# Predictions of a model fitted to DFT for known or invented materials (not calculations)

compound; space group; case; theory; remark; result
Ba3In2Li3Mg; P-6m2; -; ML-DFT-r2SCAN; -; E_f -0.26 eV per atom
junction between AlSb0.625As0.375 and In0.25Al0.75As0.3125Sb0.6875, strained to InAs (001); -; -; ML-HSE06+SOC; this method failed a lab check; conduction band discontinuity ΔE_c (positive if higher in In0.25Al0.75As0.3125Sb0.6875) 0.18 eV
In8K(0 0 1) slab; I4/mmm; -; ML-DFT-r2SCAN; -; vacuum work function 3.22 eV
MgV5O10; P1; -; ML-r2SCAN+U and HSE06; -; electronic dielectric constant 5.83
Co4Si3V; I4/mcm; -; ML-DFT-r2SCAN; -; modulus of elasticity in shear 105 GPa
BeSeO4; C2221; -; ML-DFT-HSE06; -; electronic dielectric constant 2.57
TiRe(100) on MoSe2(0001); -; -; ML-r2SCAN+rVV10 with HSE06 band edges; this method failed a lab check; n-SBH 0.61 eV
amorphous Te24In26Se50; -; -; ML-r2SCAN with HSE06's shift; "a learned potential made the glass; this method failed a lab check"; estimated optical band gap (Tauc) 1.05 eV
GeHgTe; P3m1; -; ML-r2SCAN+rVV10; -; B_0 31.9 GPa
InSb(110) with a LaVO4(001) overlayer; -; -; ML-r2SCAN+rVV10 with HSE06 band edges; -; valence band discontinuity ΔE_v (positive if higher in LaVO4) -4.17 eV
MoSe2 monolayer on a PtTe2 electrode; -; -; ML-r2SCAN+rVV10; -; W_ad (unrelaxed) 0.28 J/m2
tetragonal spinel CdMn2O4; -; V_O^{0} defect, O-rich conditions; ML-r2SCAN+U; -; energy of formation 3.77 eV
AsIn2NbO8; Pmmn; -; ML-DFT-r2SCAN; -; estimated band-gap energy 3.29 eV
GaMg4Ni2; R-3m; -; ML-DFT-r2SCAN; -; plasma frequency 4.93 eV
junction between Cd0.6875Hg0.3125Te and Mg0.4375Cd0.5625Te, strained to CdSe0.25Te0.75 (001); -; -; ML-HSE06+SOC; this method failed a lab check; conduction band discontinuity ΔE_c (positive if higher in Cd0.5625Mg0.4375Te) 0.83 eV
Li7TlTe2S10; C2/c; (100) surface; ML-DFT-r2SCAN; -; surface energy σ 0.24 J/m2